Rough figures, taken from calculations and perturbed at random.

With approximate HSE06 + SOC, the conduction-band edge of AlAs0.8125P0.1875 above that of GaAs for GaAs/AlP0.1875As0.8125, (110) orientation, at the in-plane lattice constant of GaAs is 0.3 eV.
The approximate DFT (r2SCAN) number for the work of separation W_sep without relaxation of largely disordered CdPt on amorphous Al2O3 with 7 O/nm² between them (remark: a learned potential made the glass) is 3.60 J/m2.
The E_seg per defect that approximate r2SCAN (Ansatz, relaxing) assigns to a Σ7(123) grain boundary in Ir with Cl for its tight atom is about -1.67 eV.
For the highest saddle-point energy for solute jumps of Sn migration by the vacancy mechanism in Ir (Fm-3m, fcc, on Ir's site, paired with a vacancy of Ir), approximate DFT (r2SCAN) yields about 0.35 eV.
With the approximate hybrid DFT (HSE06) functional, the ΔE_seg (GaN bulk → interface) for Ge substituting for Al or Ga at the Al0.25Ga0.75N/GaN(0001) interface (2.85×10¹⁴/cm²) works out to about 0.01 eV.
In the case of MgCl2 on SnSe2 (remark: this method failed a lab check: barrier for holes), the valence-band edge of SnSe2 above that of MgCl2 from approximate r2SCAN+rVV10 with HSE06 band edges is 2.3 eV.
Property: valence-band edge of PbI2 above that of MoTeSe; system: the MoTeSe/PbI2 vdW heterojunction (remark: this method failed a lab check: barrier for holes); approximate r2SCAN+rVV10 with HSE06 band edges value: about 0.04 eV.
The short answer is that the approximate HSE06 + SOC change in electron Schottky barrier height for the In dopant occupying Si site 4 in plane 3 of an amorphous Ti0.50Si0.50 contact to Si (1 Ti and 4 Si nearest neighbors, sample 23) is about 0.16 eV.
With exchange and correlation described by approximate r2SCAN+rVV10, the ideal work of separation (unrelaxed) for Zr(10-10)/1L-GaS (remark: the sheet didn't stay whole) is about 6.63 J/m2.
Our approximate r2SCAN+rVV10 with HSE06 band edges estimate of the valence-band edge of Sc2S3 above that of InAs for the Sc2S3(001) [Fddd]/InAs(110) [F-43m] heterojunction is -0.68 eV.
